Neural-network predictions for real and hypothetical materials (not calculations):

1. MgMo2O7 (P21): ML-r2SCAN electron band mass 10.6 m_0
2. CaYIn3Pd3 (P42/mmc), In and Y on each other's sites, charge: 0: ML-r2SCAN close anti-site pair energy 1.04 eV
3. Y2Tm6Cu6Ge4Rh2Pb3 (#38), lead vacancy (V(Pb)) diffusion, path: the easiest: ML-r2SCAN on a learned potential's paths activation barrier for hopping 1.72 eV
4. ZnO(10-10) covered by V3B2: ML-r2SCAN with HSE06 band edges (remark: this method failed a lab check) electron Schottky barrier -0.08 eV
5. Au2Al3O6 (#189): ML-r2SCAN bulk modulus K 168 GPa
6. Y3Mg3Co2Ba (P-62m): ML-r2SCAN Drude plasma frequency 2.17 eV
7. film of B1 HoAs(100) on cubic CaSe(100), lattice match 2: ML-r2SCAN+rVV10 with HSE06 band edges (remark: this method failed a lab check; 4f levels left out) electron Schottky barrier 1.36 eV
8. NaLi3BaB6O12 (#148): ML-r2SCAN shear modulus 31.6 GPa